Y2(CN2)3 [C2/m], interstitial Cu, growth conditions giving the lowest defect formation energy by ML-r²SCAN with HSE06 band edges (remark: further charges may be stable) -> formation energy (charge -1, Fermi level at VBM) 5.42 eV
SrBi4S7 [Cm], N dopant on a S site, growth conditions giving the lowest defect formation energy by ML-r²SCAN+rVV10 with HSE06 band edges (remark: further charges may be stable) -> formation energy (charge -1, Fermi level at VBM) 3.70 eV
CsTaFe2O6 [Pmn2_1], Si dopant on a Fe site, growth conditions giving the lowest defect formation energy by ML-r²SCAN with HSE06 band edges (remark: further charges may be stable) -> formation energy (charge -1, Fermi level at VBM) 5.27 eV
WSeO [P-6m2], Se on W's site, in the growth that favours it most by ML-r²SCAN+rVV10 with HSE06 band edges (remark: further charges may be stable) -> formation energy (charge -1, Fermi level at VBM) 5.27 eV
MnYCuTeSe2 [Cmcm], Rh dopant on a Te site, growth conditions giving the lowest defect formation energy by ML-r²SCAN+rVV10 with HSE06 band edges (remark: further charges may be stable) -> formation energy (charge -1, Fermi level at VBM) 2.81 eV
BaBi2O4 [C2/m], Pb on Bi's site, in the growth that favours it most by ML-r²SCAN+rVV10 with HSE06 band edges (remark: further charges may be stable) -> formation energy (charge -1, Fermi level at VBM) 2.30 eV
monoclinic La2SiO5, Al dopant on a Si site, growth conditions giving the lowest defect formation energy by ML-r²SCAN with HSE06 band edges (remark: further charges may be stable) -> formation energy (charge -1, Fermi level at VBM) 2.70 eV
SrZr(PO4)2 [P-1], Cl dopant on an O site, growth conditions giving the lowest defect formation energy by ML-r²SCAN with HSE06 band edges (remark: further charges may be stable) -> formation energy (charge -1, Fermi level at VBM) 7.35 eV
YPS [Pnma], interstitial H, growth conditions giving the lowest defect formation energy by ML-r²SCAN with HSE06 band edges (remark: further charges may be stable) -> formation energy (charge -1, Fermi level at VBM) 2.76 eV
Sr6SeS5 [C2/m], N dopant on a Se site, growth conditions giving the lowest defect formation energy by ML-r²SCAN+rVV10 with HSE06 band edges (remark: further charges may be stable) -> formation energy (charge -1, Fermi level at VBM) 3.28 eV
Sr3WO6 [R-3], interstitial H, growth conditions giving the lowest defect formation energy by ML-r²SCAN with HSE06 band edges (remark: further charges may be stable) -> formation energy (charge -1, Fermi level at VBM) 5.45 eV
hexagonal SrAl2O4 [P6_3], Ag dopant on an Al site, growth conditions giving the lowest defect formation energy by ML-r²SCAN with HSE06 band edges (remark: further charges may be stable) -> formation energy (charge -1, Fermi level at VBM) 5.39 eV
BaYNiO4 [P2_1/m], interstitial O, growth conditions giving the lowest defect formation energy by ML-r²SCAN with HSE06 band edges (remark: further charges may be stable) -> formation energy (charge -1, Fermi level at VBM) 3.25 eV
La2InN3 [Pnma], vacancy on the N sublattice, growth conditions giving the lowest defect formation energy by ML-r²SCAN with HSE06 band edges (remark: further charges may be stable) -> formation energy (charge -1, Fermi level at VBM) 3.17 eV
nordenskiöldine (CaSn(BO3)2), Co dopant on a Sn site, growth conditions giving the lowest defect formation energy by ML-r²SCAN with HSE06 band edges (remark: further charges may be stable) -> formation energy (charge -1, Fermi level at VBM) 3.59 eV
CsCuF5 [Immm], N on Cu's site, in the growth that favours it most by ML-r²SCAN with HSE06 band edges (remark: further charges may be stable) -> formation energy (charge -1, Fermi level at VBM) 5.61 eV